Output of a DFT surrogate for materials that may not exist (not first-principles results).

[ML-r²SCAN] Sc6TeSi2 in P-62m, hexagonal: elastic modulus c12 = 50 GPa
[ML-r²SCAN] BaSrAu2Ge2 in P-3m1, trigonal: elastic modulus c12 = 55 GPa
[ML-r²SCAN] La2Pt3InAg4 in P-4m2, tetragonal: elastic modulus c12 = 83 GPa
[ML-r²SCAN] TmCo3C in Pm-3m: elastic modulus c12 = 109 GPa
[ML-r2SCAN+rVV10] Ba2ZnThS5 in Cmc21: elastic modulus c12 = 32 GPa
[ML-r²SCAN] Sr2ZnNi in P4/mmm: elastic modulus c12 = 19 GPa
[ML-r²SCAN] NbVCu2Ge4 in Pmn21: elastic modulus c12 = 93 GPa
[ML-r2SCAN+U] Mn3(PSe4)2 in P21/c: elastic modulus c12 = 18 GPa
[ML-r2SCAN+rVV10] PuGeF6 in P2/c, monoclinic: elastic modulus c12 = 15 GPa
[ML-r²SCAN] NbZn2Ga in P4/mmm, tetragonal: elastic modulus c12 = 91 GPa
[ML-r²SCAN] Hf11Ta8Si3N30 in P31m, trigonal: elastic modulus c12 = 145 GPa
[ML-r²SCAN] Ca2IrAu in I4/mmm, tetragonal: elastic modulus c12 = 45 GPa
[ML-r²SCAN] W2Ir2PtY5 in Imm2: elastic modulus c12 = 91 GPa
[ML-r²SCAN] La5MgB4Ir5Pt13 in Pn-3m, cubic: elastic modulus c12 = 141 GPa
[ML-r²SCAN] F3Rh2Si4 in C2/m, monoclinic: elastic modulus c12 = 57 GPa
[ML-r²SCAN] LiV10O18 in P21/c, monoclinic: elastic modulus c12 = 143 GPa